Surrogate-model predictions for possibly hypothetical materials (not first-principles results):

ML-r2SCAN meta-GGA gives Be₂TiO₄ (space group R3̄, no. 148) a static εr of 8.4.
ML-r2SCAN meta-GGA predicts that the (102) surface of V4Fe3Tc (space group Pmmm) has a surface energy γ of 2.74 J/m2.
ML-r2SCAN+rVV10 predicts that Zn(SH)₂ (2L) (remark: this method failed a lab check) has a W_sep of 0.317 J/m2.
ML-r2SCAN meta-GGA gives ThHf₂Fe₉ (space group R3̄m, no. 166) an E_form of -0.11 eV/atom.
ML-r2SCAN+rVV10 gives tetragonal FePt(001) on a TiO₂(110) [P4₂/mnm] substrate (remark: this method failed a lab check) an ideal work of separation of 1.85 J/m2.
ML-r2SCAN meta-GGA predicts that the amorphous SiO₂/Ti₃Ag interface (remark: a learned potential made the glass) has an unrelaxed work of adhesion of 1.57 J/m2.
ML-DFT (PBEsol) predicts that Y₃CoSn (space group P2₁/m, no. 11) has an electron-phonon resistivity at 300 K of 155 μΩ·cm.
ML-r2SCAN meta-GGA predicts that Lu₂Ni₃B₆ (space group P4/mmm, no. 123) has a B0 of 204 GPa.
ML-r2SCAN on a learned potential's paths predicts that vacancy-mediated O self-diffusion in ErAlO₃ (space group R32, no. 155) (ion charge: -2, path: the easiest) has a migration barrier of 0.55 eV.
ML-r2SCAN with HSE06 band edges gives Hf₃Rh₅ in contact with 6H-SiC(0001) (remark: this method failed a lab check) an n-type Schottky barrier of 1.18 eV.
ML-DFT (PBEsol) predicts that Al₂Zr₅N₃ (space group R3̄m, no. 166) has an electron-phonon resistivity at 300 K of 57 μΩ·cm.
ML-r2SCAN+U gives Cu5TiCl8 (space group Cmmm) an E_form of -0.93 eV/atom.
ML-r2SCAN meta-GGA predicts that PtAu₂In₆ (space group Immm, no. 71) has a plasma frequency of 7.15 eV.
ML-r2SCAN meta-GGA predicts that Rb₄NaPu₃O₁₂ (space group Im3̄m, no. 229) has a modulus of elasticity in shear of 48.6 GPa.
ML-r2SCAN meta-GGA gives amorphous P60Ta27Hf13 oxide (remark: a learned potential made the glass) a total dielectric constant (electronic + ionic) of 8.8.
ML-r2SCAN meta-GGA predicts that TaC on AlP(001) has an energy per unit interface area of 1.22 J/m2.